Surrogate-model predictions

| Formula | Functional | Remark | Result |
|---|---|---|---|
| Cmcm BaPdS2(110) deposited on F-43m CdS(110) | ML-r2SCAN+rVV10 | - | ideal work of separation (W_sep) 0.6 J m⁻² |
| P6_3/mmc Ti2AlC(0001) deposited on R-3m B13C2(0001) | ML-r2SCAN+rVV10 | - | ideal work of separation (W_sep) 4.7 J m⁻² |
| Pnma Pt3Ge2(100) on Fm-3m K2S(110) | ML-r2SCAN+rVV10 | this method failed a lab check: work of separation | ideal work of separation (W_sep) 1.2 J m⁻² |
| Fm-3m YH2(110) on F-43m ZrCoBi(110) | ML-r2SCAN+rVV10 | this method failed a lab check: work of separation | ideal work of separation (W_sep) 1.7 J m⁻² |
| I4/mmm Pt2Si(100) deposited on Cmcm ScGe(010) | ML-r2SCAN+rVV10 | - | ideal work of separation (W_sep) 2.8 J m⁻² |
| P4_2/mnm FeGa3(001) deposited on F-43m YNiSb(100) | ML-r2SCAN+rVV10 | - | ideal work of separation (W_sep) 2.5 J m⁻² |
| P-6m2 LiPd(10-11) deposited on Pm-3m FeCo(110) | ML-r2SCAN+rVV10 | - | ideal work of separation (W_sep) 2.8 J m⁻² |
| Pd(111)/fluorite-structured CdF2(111) | ML-r2SCAN+rVV10 | this method failed a lab check: a work of adhesion's change between two substrates | separation work 0.9 J m⁻² |